Approximate values: calculated results with some random noise added.

The table lists the approximate r²SCAN 3D migration barrier for Kᵢ migration in In₂O₃ (Ia-3, bixbyite, charge state +1) as about 1.78 eV.
The 3D migration barrier obtained with approximate HSE06 for Ga migration by the vacancy mechanism in SiC (F-43m, 3C, on Si's site, paired with a vacancy of Si, charge -2, unpaired electrons: 3) (remark: The lowest form has the vacancy as far from the guest as the definition allows, so they may repel, and be kept together only by the definition; If the spin changes on the way, to 1 unpaired electrons, the barrier in r2SCAN could be as low as 3.69 eV; If the spin changes on the way, to 1 unpaired electrons, the barrier in HSE06 could be as low as 3.60 eV) is 4.02 eV.
We consider Fᵢ migration in SiC (F-43m, 3C, charge state -1) (remark: At the lowest form or the saddle a carrier is only weakly bound, and spreads over much of the supercell; At the highest saddle the closed shell isn't the lowest electronic state), for which the approximate r²SCAN 3D migration barrier is 2.72 eV.
In approximate HSE06, the migration energy barrier along the [0 1 0] direction associated with Sb migration by the interstitial mechanism in YF3 (Pnma, orthorhombic, charge +3) is about 1.6 eV.
Modelling Brᵢ migration in Al₂O₃ (R-3c, corundum, charge state +1) with approximate HSE06, one finds that the 3D migration barrier is about 2.05 eV.
Applied to Kᵢ migration in Sc₂O₃ (Ia-3, bixbyite, charge state +1), approximate HSE06 gives the 3D migration barrier as 1.73 eV.
The 3D migration barrier for Oᵢ migration in SiC (F-43m, 3C, charge state 0) (remark: r2SCAN's barrier changed by +0.33 eV from the smaller supercell to the larger, so it may not be converged in the cell's size), according to approximate HSE06, is about 3.16 eV.
The table lists the approximate r²SCAN migration energy barrier along the [0 1 0] direction for Pt migration by the interstitial mechanism in InGaZnO4 (P2/m, ordered crystalline, charge +2) as about 2.56 eV.
Approximate r²SCAN predicts the 3D migration barrier for Auᵢ migration in MgO (Fm-3m, rock-salt, charge state +1) to be about 0.03 eV.
The approximate r²SCAN number for the migration energy barrier along the [0 0 1] direction of Bᵢ migration in SiO₂ (P3₂21, α-quartz, charge state +3) is 0.36 eV.
Estimated 3D migration barrier for Br migration by the interstitial mechanism in GaAs (F-43m, zinc-blende, charge -1) (approximate HSE06): about 0.74 eV.
The approximate r²SCAN prediction for the 3D migration barrier of Agᵢ migration in SiC (F-43m, 3C, charge state +1) is about 1.1 eV.
Within approximate r²SCAN, the 3D migration barrier for Zn migration by the interstitial mechanism in BN (F-43m, zinc-blende, charge +2) comes to about 1.30 eV.
The 3D migration barrier obtained with approximate r²SCAN for the W–vacancy pair moving on the Ti sublattice in TiN (Fm-3m, rock-salt) is 4.8 eV.
In the approximate r²SCAN description of the F–vacancy pair moving on the O sublattice in ZrSiO₄ (I4₁/amd, zircon-type, charge state +1) (remark: At the highest saddle the closed shell isn't the lowest electronic state), the 3D migration barrier is 4.54 eV.
